Rough figures, taken from calculations and perturbed at random.

For the energy relative to the main interface site (Ge site, third atomic layer of Si₀.₇₅Ge₀.₂₅) of bismuth occupying germanium or silicon sites at the interface of silicon grown on (001)-oriented Si₀.₇₅Ge₀.₂₅ (1.66×10¹⁴ per cm²) (remark: the alloy is an ordered stand-in), approximate DFT-r2SCAN yields 0.0 eV.
Note on selenium substituted for phosphorus at the interface of In₀.₅Al₀.₅P grown on In₀.₅Ga₀.₅P(001) (1.55×10¹⁴ per cm²): energy relative to the main interface site (P site, third atomic layer of In₀.₅Ga₀.₅P) with approximate DFT-HSE06 is about 0.0 eV.
Turning to bismuth substituted for antimony at the interface of InAs grown on GaSb(001) (1.33×10¹⁴ per cm²), the approximate DFT-HSE06 energy relative to the main interface site (Sb site, third atomic layer of GaSb) amounts to about 0.01 eV.
For substitutional Zn on the Al, Ga or In site at the In₀.₅Al₀.₅P/In₀.₅Ga₀.₅P(001) heterointerface (1.55×10¹⁴ per cm²), we find the approximate DFT-r2SCAN relative energy (Al site in bulk-like In₀.₅Al₀.₅P vs. main interface site) to be about 0.14 eV.
If approximate DFT-r2SCAN is used for Zn in place of Al or Ga at the interface of Al0.25Ga0.75N on GaN(0001) (2.85×10¹⁴ per cm²), the resulting energy relative to the main interface site (Ga site, third atomic layer of GaN) is about 0.0 eV.
The approximate DFT-r2SCAN value of the energy on the substitutional site in the interior of Si relative to the main interface site for Bi_Ge or Bi_Si at the Ge/Si(110) interface (1.59×10¹⁴ per cm²) is about 0.02 eV.
The table lists the approximate DFT-HSE06 ΔE vs. main interface site (Ge site, atomic layer 1 of Ge) for aluminum occupying the germanium site at the interface of GaAs grown on (001)-oriented germanium (1.55×10¹⁴ per cm²) as about 0.05 eV.
This section concerns magnesium sitting on gallium or indium sites where the In₀.₅Ga₀.₅P layer meets the underlying GaAs(001) (1.56×10¹⁴ per cm²), whose total energy with the impurity replacing Ga in the fourth atomic layer of GaAs minus that with it at the main interface site in approximate DFT-r2SCAN is 0.12 eV.
The entry for Be in place of Ga or In at the interface of In0.25Ga0.75As on GaAs(001) (1.56×10¹⁴ per cm²) records the approximate DFT-r2SCAN site energy w.r.t. the main interface site (substituting for Ga, 1st GaAs atomic layer) as about 0.05 eV.
For F as an interstitial at the interface of Si0.5Ge0.5 on Ge(001) (1.55×10¹⁴ per cm²) (remark: the alloy is an ordered stand-in), the energy of an interstitial in Ge away from the interface, relative to the main interface site expected from approximate DFT-r2SCAN is about 0.22 eV.
For the ΔE (substituting for Si in Si atomic layer 3, relative to the main interface site) of Tl_Ge or Tl_Si at the Ge/Si(111) interface (1.95×10¹⁴ per cm²), approximate DFT-r2SCAN yields 0.28 eV.
Applied to Bi replacing Ge or Si at the interface between Si₀.₅Ge₀.₅ and the Si(001) substrate (1.69×10¹⁴ per cm²) (remark: the alloy is an ordered stand-in), approximate DFT-r2SCAN gives the ΔE (substituting for Si in Si atomic layer 3, relative to the main interface site) as -0.01 eV.
The relative energy (Ge site in bulk-like Si₀.₇₅Ge₀.₂₅ vs. main interface site) that approximate DFT-r2SCAN assigns to Be in place of Ge or Si at the interface of Si on Si0.75Ge0.25(001) (1.66×10¹⁴ per cm²) (remark: the alloy is an ordered stand-in) is about 0.04 eV.
Next is Sn in place of Ga or In at the interface of In0.25Ga0.75As on GaAs(001) (1.56×10¹⁴ per cm²), where approximate DFT-r2SCAN puts the relative energy (Ga site in bulk-like GaAs vs. main interface site) at about 0.05 eV.
Property: relative energy (In site in bulk-like In₀.₅Al₀.₅P vs. main interface site); system: substitutional Si on the Al, Ga or In site at the In₀.₅Al₀.₅P/In₀.₅Ga₀.₅P(001) heterointerface (1.55×10¹⁴ per cm²); approximate DFT-r2SCAN value: 0.16 eV.
The short answer is that the approximate DFT-r2SCAN total energy with the impurity replacing Ga in the fourth atomic layer of GaAs minus that with it at the main interface site for tin sitting on aluminum or gallium sites where the AlAs layer meets the underlying GaAs(001) (1.56×10¹⁴ per cm²) is about 0.09 eV.
The site energy w.r.t. the main interface site (substituting for Al, 1st AlAs atomic layer) for indium sitting on aluminum or gallium sites where the AlAs layer meets the underlying GaAs(001) (1.56×10¹⁴ per cm²), according to approximate DFT-HSE06, is about 0.0 eV.
